# A fitted model's guesses for possibly hypothetical materials (not calculations)

[ML-hybrid DFT (HSE06)] NdGaTe2 [P4nc] (remark: 4f levels left out): predicted VBM–CBM gap = 0.3 eV
[ML-hybrid DFT (HSE06)] UO₂Br [Cmcm, No. 63]: predicted VBM–CBM gap = 2.9 eV